Predictions of a model fitted to DFT (not simulated directly).

ML-r2SCAN+rVV10 with HSE06 band edges run on HfO₂(101̄) [P2₁/c]/BaMgF₄(010) [Cmc2₁] heterojunction finished: valence offset (film less substrate) = 3.47 eV
ML-r2SCAN+rVV10 with HSE06 band edges run on Na₂Te(110) [Fm3̄m]/TaON(111̄) [P2₁/c] heterojunction finished: valence offset (film less substrate) = 1.21 eV
ML-r2SCAN+rVV10 with HSE06 band edges run on MgCl₂(0001) [P3̄m1]/CaMg₂N₂(101̄1) [P3̄m1] heterojunction, fit 2 finished: valence offset (film less substrate) = -5.63 eV
ML-r2SCAN+rVV10 with HSE06 band edges run on Cu₂CdSnS₄(001) [I4̄2m]/CuGaSe₂(110) [I4̄2d] heterojunction finished: valence offset (film less substrate) = 0.07 eV
ML-r2SCAN+rVV10 with HSE06 band edges run on InNbO₄(010) [P2/c]/CsS(101) [Immm] heterojunction, fit 2 finished: valence offset (film less substrate) = -2.40 eV
ML-r2SCAN+rVV10 with HSE06 band edges run on RbF(100) [Fm3̄m]/BeSe(110) [F4̄3m] heterojunction finished: valence offset (film less substrate) = -0.84 eV
ML-r2SCAN+rVV10 with HSE06 band edges run on P-3m1 MgCl2(0001) on Fdd2 Sr3Sb4(110) finished: valence offset (film less substrate) = -5.26 eV
ML-r2SCAN+rVV10 with HSE06 band edges run on Ag₂O(100) [Pn3̄m]/Ag₃AsS₄(010) [Pmn2₁] heterojunction finished: valence offset (film less substrate) = 0.18 eV
ML-r2SCAN+rVV10 with HSE06 band edges run on R-3c NaNO3(10-11) on R-3m KDyS2(10-14) (remark: 4f levels left out) finished: valence offset (film less substrate) = -2.77 eV
ML-r2SCAN+rVV10 with HSE06 band edges run on TiO₂(101) [I4₁/amd]/Ta₃N₅(110) [Cmcm] heterojunction finished: valence offset (film less substrate) = -1.98 eV
ML-r2SCAN+rVV10 with HSE06 band edges run on ZrS₃(001) [P2₁/m]/CdTe(110) [F4̄3m] heterojunction, fit 2 finished: valence offset (film less substrate) = -1.21 eV
ML-r2SCAN+rVV10 with HSE06 band edges run on Cd₂GeAs₄(100) [Pnma]/CdTe(110) [F4̄3m] heterojunction finished: valence offset (film less substrate) = 0.53 eV
ML-r2SCAN+rVV10 with HSE06 band edges run on Zn₂SnO₄(001) [Imma] [spinel (100)]/BaSnO₃(100) [Pm3̄m] heterojunction, fit 3 finished: valence offset (film less substrate) = 0.38 eV
ML-r2SCAN+rVV10 with HSE06 band edges run on MgAl₂O₄(110) [Fd3̄m]/MgB₇(010) [Imma] heterojunction finished: valence offset (film less substrate) = -3.90 eV
ML-r2SCAN+rVV10 with HSE06 band edges run on Ca₂Ge(100) [Pnma]/ZrO₂(110) [Fm3̄m] heterojunction finished: valence offset (film less substrate) = 4.25 eV
ML-r2SCAN+rVV10 with HSE06 band edges run on NaF(100) [Fm3̄m]/GaP(111)B [F4̄3m] heterojunction, fit 2 finished: valence offset (film less substrate) = -4.81 eV
ML-r2SCAN+rVV10 with HSE06 band edges run on NaF(100) [Fm3̄m]/BaSnO₃(110) [Pm3̄m] heterojunction finished: valence offset (film less substrate) = -2.24 eV
ML-r2SCAN+rVV10 with HSE06 band edges run on Te(101̄0) [P3₁21]/SrHfO₃(001) [Pnma] heterojunction finished: valence offset (film less substrate) = 2.72 eV
ML-r2SCAN+rVV10 with HSE06 band edges run on MgCl₂(0001) [P3̄m1]/BaTiO₃(110) [P4mm] heterojunction finished: valence offset (film less substrate) = -2.13 eV
ML-r2SCAN+rVV10 with HSE06 band edges run on BaO₂(001) [I4/mmm]/NaBr(100) [Fm3̄m] heterojunction finished: valence offset (film less substrate) = 0.98 eV
ML-r2SCAN+rVV10 with HSE06 band edges run on Fm-3m SnF3(100) on Fd-3m Ge(100), fit 4 finished: valence offset (film less substrate) = -3.14 eV
ML-r2SCAN+rVV10 with HSE06 band edges run on P212121 As2O5(101) on Cmc21 Si2N2O(110) finished: valence offset (film less substrate) = -0.96 eV
ML-r2SCAN+rVV10 with HSE06 band edges run on MnSe(100) [Fm3̄m]/BaSnO₃(110) [Pm3̄m] heterojunction finished: valence offset (film less substrate) = 2.74 eV
ML-r2SCAN+rVV10 with HSE06 band edges run on NaCl(100) [Fm3̄m]/SrHCl(001) [P4/nmm] heterojunction finished: valence offset (film less substrate) = -1.31 eV
ML-r2SCAN+rVV10 with HSE06 band edges run on MgO(100) [Fm3̄m]/RbN₃(112) [I4/mcm] heterojunction, fit 4 finished: valence offset (film less substrate) = 0.24 eV
ML-r2SCAN+rVV10 with HSE06 band edges run on KLuS₂(0001) [R3̄m]/CdSe(111)A [F4̄3m] heterojunction finished: valence offset (film less substrate) = 0.34 eV
ML-r2SCAN+rVV10 with HSE06 band edges run on SnSb₂Te₄(0001) [R3̄m]/AlP(110) [F4̄3m] heterojunction finished: valence offset (film less substrate) = 1.00 eV
ML-r2SCAN+rVV10 with HSE06 band edges run on MgF₂(101) [P4₂/mnm]/YAlO₃(100) [Pnma] heterojunction, fit 2 finished: valence offset (film less substrate) = -2.24 eV
ML-r2SCAN+rVV10 with HSE06 band edges run on Xe(100) [Fm3̄m]/TaON(111) [P2₁/c] heterojunction finished: valence offset (film less substrate) = -1.00 eV
ML-r2SCAN+rVV10 with HSE06 band edges run on Fdd2 PtF4(100) on Pnna ErNbO4(010) (remark: 4f levels left out) finished: valence offset (film less substrate) = -0.53 eV
ML-r2SCAN+rVV10 with HSE06 band edges run on KPrTe₂(0001) [R3̄m]/CdZnTe₂(100) [P4̄m2] [zincblende (110)] heterojunction (remark: 4f levels left out) finished: valence offset (film less substrate) = 1.65 eV
ML-r2SCAN+rVV10 with HSE06 band edges run on P4/nmm SrHBr(001) on C2/c LuNbO4(010) finished: valence offset (film less substrate) = 1.60 eV